Formula; Space group; Theory; Result
Cd2TiRuO6; R-3m; ML-r²SCAN; density of states at the Fermi level 0.109 per eV per atom
C12H18Ni3N4O18; P-1; ML-r2SCAN+U+rVV10 shifted to the HSE06 gap; optical absorption edge at 1 μm⁻¹ (direct transitions only) 4.10 eV
Ti4SnGe2Te3Se8; P-31m; ML-r2SCAN+rVV10; λ × ρ0 53.4 ×10⁻¹⁶ Ω m²
In0.5625Al0.1875Ga0.25As/AlAs0.9375P0.0625 on In0.125Ga0.875As(001); -; ML-HSE06 + SOC; estimated band gap of the first layer 0.96 eV
YSc2TiN4; P2/m; ML-r²SCAN; ε″ (interband, 5 eV) 5.58
Y3FeIn4; P4bm; ML-r²SCAN; ε″ (interband, 0.5 eV) 51
Cs2N3O8(NO3); P63; ML-r²SCAN; estimated volume deformation potential of the band gap aV -0.03 eV
Y3Rh5Ga2; P4/mbm; ML-r²SCAN; spectral reflectance R(λ) at 650 nm 57.1 %
Cs2TlInF6; Fm-3m; ML-r2SCAN shifted to the HSE06 gap; n∞ 1.60
HfGe6Al; P4/mmm; ML-r²SCAN; total solar absorptance of an opaque surface 31.8 %
SrCaAu2; Pmma; ML-r²SCAN; σ_abs/V for a small spherical nanoparticle in water at λ = 700–1350 nm 7.68 μm²/μm³
C12H13ZrO3RuSi; C222; ML-r2SCAN+rVV10 shifted to the HSE06 gap; Abbe number Vd 18.2